Surrogate-model predictions

baddeleyite-type hafnia, Nb–Ti complex (NbHf–TiHf) | estimated hybrid DFT (HSE06) | binding energy (positive if they attract) (Nb_Hf(-1) + Ti_Hf(-2) → Nb_Hf–Ti_Hf(-3)): -0.35 eV
4H-silicon carbide, B–N complex (B_C–Nᵢ) | ML-predicted hybrid DFT (HSE06) | binding energy (positive if they attract) (B_C(-1) + N_i(+1) → B_C–N_i(0)): 1.85 eV
wurtzite gallium nitride, Si–vacancy complex (SiGa–VN) | surrogate hybrid DFT (HSE06) | binding energy (positive if they attract) (Si_Ga(+1) + v_N(+1) → Si_Ga–v_N(+2)): -0.93 eV
alpha-quartz silica, complex of an O vacancy and interstitial vanadium | ML-estimated hybrid DFT (HSE06) | binding energy (positive if they attract) (v_O(0) + vanadium_i(0) → v_O–vanadium_i(0)): 1.23 eV